Neural-network predictions for known or invented materials

When a-Al–Y–Si–O (17.8 at.% Al, 13.9 at.% Y, 6.9 at.% Si and 61.4 at.% O) is calculated with ML-r2SCAN (remark: a learned potential made the glass), the formation energy per atom (ΔE_f) is -3.35 eV/atom.

When amorphous Si51Al49 oxynitride with 33% N is calculated with ML-r2SCAN (remark: a learned potential made the glass), the formation energy per atom (ΔE_f) is -2.32 eV/atom.

When a-SbSeS (atomic ratio Sb:Se:S = 9:56:35) is calculated with ML-r2SCAN+D3 (remark: a learned potential made the glass), the formation energy per atom (ΔE_f) is 0.06 eV/atom.

When amorphous Ga27Ge8Se65 is calculated with ML-r2SCAN+D3 (remark: a learned potential made the glass), the formation energy per atom (ΔE_f) is -0.43 eV/atom.

We ran ML-r2SCAN on a-Si–Ti–Y–O (18.5 at.% Si, 13.1 at.% Ti, 2 at.% Y and 66.3 at.% O) (remark: a learned potential made the glass) and found that its formation energy per atom (ΔE_f) is -3.00 eV/atom.

We ran ML-r2SCAN+D3 on a-GeAsSe (atomic ratio Ge:As:Se = 16:27:57) (remark: a learned potential made the glass) and found that its formation energy per atom (ΔE_f) is -0.08 eV/atom.

When a-Si–La–Ti–Sr–O (13.7 at.% Si, 10.8 at.% La, 6.7 at.% Ti, 5.9 at.% Sr and 62.9 at.% O) is calculated with ML-r2SCAN (remark: a learned potential made the glass), the formation energy per atom (ΔE_f) is -3.32 eV/atom.

When a-Al–Si–Ti–O–N (20.6 at.% Al, 14.8 at.% Si, 3.5 at.% Ti, 48.3 at.% O and 12.8 at.% N) is calculated with ML-r2SCAN (remark: a learned potential made the glass), the formation energy per atom (ΔE_f) is -2.60 eV/atom.